Machine-learning estimates, not calculations

Formula  Functional  Remark  Interface separation energy [J/m^2]
Mg(10-11)/Cu6Sn5(110) interface  estimated r2SCAN+rVV10  -  1.8
R-3m MoB2(10-14) on P63/mmc Ta2GaC(0001)  estimated r2SCAN+rVV10  -  5.1
LaCuO3(11-20)/LaRhO3(100) interface  estimated r2SCAN+rVV10  this method failed a lab check: work of separation  3.2
Cmcm VB(001) on I-4 Zr3Te(101)  estimated r2SCAN+rVV10  -  3.8